| formula | method | remark | result |
|---|---|---|---|
| In0.5Ga0.5As/In0.875Ga0.125As on GaSb(001) | ML-HSE06 with spin–orbit coupling | this method failed a lab check | band offset CBM(In0.875Ga0.125As) − CBM(In0.5Ga0.5As) -0.09 eV |
| Al0.3125Ga0.6875As0.4375P0.5625/Al0.5Ga0.5As0.1875P0.8125 heterojunction, pseudomorphic on InP(001) | ML-HSE06 with spin–orbit coupling | this method failed a lab check | band offset CBM(Al0.5Ga0.5As0.1875P0.8125) − CBM(Al0.3125Ga0.6875As0.4375P0.5625) -0.10 eV |
| Al0.0625Ga0.9375P0.1875Sb0.8125/Hg0.0625Cd0.5625Mg0.375Se heterojunction, pseudomorphic on InP0.9375Sb0.0625(001) | ML-HSE06 with spin–orbit coupling | this method failed a lab check | band offset CBM(Hg0.0625Cd0.5625Mg0.375Se) − CBM(Al0.0625Ga0.9375P0.1875Sb0.8125) -0.53 eV |
| InGaSb (In fraction 0.125)/gallium antimonide heterojunction, pseudomorphic on InAs0.5P0.5(001) | ML-HSE06 with spin–orbit coupling | this method failed a lab check | band offset CBM(GaSb) − CBM(In0.125Ga0.875Sb) 0.11 eV |
| Si0.59375Ge0.40625/In0.1875Al0.8125P on GaAs(001) | ML-HSE06 with spin–orbit coupling | this method failed a lab check | band offset CBM(In0.1875Al0.8125P) − CBM(Si0.59375Ge0.40625) 0.09 eV |
| GaAsSb (Sb fraction 0.5)/indium phosphide heterojunction, pseudomorphic on GaAs(001) | ML-HSE06 with spin–orbit coupling | this method failed a lab check | band offset CBM(InP) − CBM(GaAs0.5Sb0.5) -0.32 eV |
| In0.875Al0.125P0.25Sb0.75/InGaSb (In fraction 0.75) heterojunction, pseudomorphic on GaAs(001) | ML-HSE06 with spin–orbit coupling | this method failed a lab check | band offset CBM(In0.75Ga0.25Sb) − CBM(In0.875Al0.125P0.25Sb0.75) 0.00 eV |
| SiGe (Ge fraction 0.90625)/silicon heterojunction, pseudomorphic on GaAs(001) | ML-HSE06 with spin–orbit coupling | this method failed a lab check | band offset CBM(Si) − CBM(Si0.09375Ge0.90625) -0.72 eV |
| SiGe (Ge fraction 0.78125)/Zn0.5Mg0.5S0.875Te0.125 heterojunction, pseudomorphic on Si(001) | ML-HSE06 with spin–orbit coupling | this method failed a lab check | band offset CBM(Zn0.5Mg0.5S0.875Te0.125) − CBM(Si0.21875Ge0.78125) 0.13 eV |
| InAlAs (In fraction 0.125)/In0.25Al0.3125Ga0.4375As0.375P0.625 heterojunction, pseudomorphic on AlAs0.6875Sb0.3125(110) | ML-HSE06 with spin–orbit coupling | this method failed a lab check | band offset CBM(In0.25Al0.3125Ga0.4375As0.375P0.625) − CBM(In0.125Al0.875As) -0.21 eV |
| InAlAs (In fraction 0.0625)/In0.5Al0.1875Ga0.3125As heterojunction, pseudomorphic on InP(001) | ML-HSE06 with spin–orbit coupling | this method failed a lab check | band offset CBM(In0.5Al0.1875Ga0.3125As) − CBM(In0.0625Al0.9375As) -0.48 eV |
| InAlSb (In fraction 0.0625)/In0.25Al0.5Ga0.25Sb heterojunction, pseudomorphic on GaSb(001) | ML-HSE06 with spin–orbit coupling | this method failed a lab check | band offset CBM(In0.25Al0.5Ga0.25Sb) − CBM(In0.0625Al0.9375Sb) -0.04 eV |
| InGaSb (In fraction 0.125)/InAsSb (Sb fraction 0.5) heterojunction, pseudomorphic on InP(110) | ML-HSE06 with spin–orbit coupling | this method failed a lab check | band offset CBM(InAs0.5Sb0.5) − CBM(In0.125Ga0.875Sb) -0.46 eV |
| AlAsSb (Sb fraction 0.125)/MgSSe (Se fraction 0.3125) heterojunction, pseudomorphic on Ge(110) | ML-HSE06 with spin–orbit coupling | this method failed a lab check | band offset CBM(MgS0.6875Se0.3125) − CBM(AlAs0.875Sb0.125) 0.22 eV |
| InAs/Hg0.1875Cd0.8125Se on InAs(110) | ML-HSE06 with spin–orbit coupling | this method failed a lab check | band offset CBM(Hg0.1875Cd0.8125Se) − CBM(InAs) 0.11 eV |
| Hg0.5625Cd0.4375S0.375Te0.625/cadmium selenide heterojunction, pseudomorphic on GaSb(110) | ML-HSE06 with spin–orbit coupling | this method failed a lab check | band offset CBM(CdSe) − CBM(Hg0.5625Cd0.4375S0.375Te0.625) 0.23 eV |
| Hg0.25Cd0.6875Mg0.0625Te/InGaSb (In fraction 0.5625) heterojunction, pseudomorphic on In0.75Ga0.25Sb(110) | ML-HSE06 with spin–orbit coupling | this method failed a lab check | band offset CBM(In0.5625Ga0.4375Sb) − CBM(Hg0.25Cd0.6875Mg0.0625Te) -0.31 eV |
| Hg0.125Zn0.4375Cd0.4375S0.4375Te0.5625/CdMgSe (Cd fraction 0.8125) heterojunction, pseudomorphic on InP(001) | ML-HSE06 with spin–orbit coupling | this method failed a lab check | band offset CBM(Cd0.8125Mg0.1875Se) − CBM(Hg0.125Zn0.4375Cd0.4375S0.4375Te0.5625) -0.24 eV |
| In0.0625Ga0.9375As0.625P0.375/MgSSe (Se fraction 0.0625) heterojunction, pseudomorphic on GaAs(001) | ML-HSE06 with spin–orbit coupling | this method failed a lab check | band offset CBM(MgS0.9375Se0.0625) − CBM(In0.0625Ga0.9375As0.625P0.375) 0.41 eV |
| gallium arsenide/In0.0625Al0.9375As0.0625P0.9375 heterojunction, pseudomorphic on GaAs(001) | ML-HSE06 with spin–orbit coupling | this method failed a lab check | band offset CBM(In0.0625Al0.9375As0.0625P0.9375) − CBM(GaAs) -0.24 eV |
| gallium arsenide/In0.5625Al0.25Ga0.1875As0.8125P0.1875 heterojunction, pseudomorphic on GaAs(110) | ML-HSE06 with spin–orbit coupling | this method failed a lab check | band offset CBM(In0.5625Al0.25Ga0.1875As0.8125P0.1875) − CBM(GaAs) -0.05 eV |
| In0.1875Ga0.8125As0.25Sb0.75/aluminum arsenide heterojunction, pseudomorphic on In0.8125Al0.1875As(001) | ML-HSE06 with spin–orbit coupling | this method failed a lab check | band offset CBM(AlAs) − CBM(In0.1875Ga0.8125As0.25Sb0.75) 0.12 eV |
| GaAsSb (Sb fraction 0.9375)/silicon heterojunction, pseudomorphic on Ge(001) | ML-HSE06 with spin–orbit coupling | this method failed a lab check | band offset CBM(Si) − CBM(GaAs0.0625Sb0.9375) -0.76 eV |
| MgZnO (Mg fraction 0.25)/AlGaN (Al fraction 0.3125) heterojunction, pseudomorphic on ZnO(0001) | ML-HSE06 with spin–orbit coupling | this method failed a lab check | band offset CBM(Al0.3125Ga0.6875N) − CBM(Mg0.25Zn0.75O) 0.32 eV |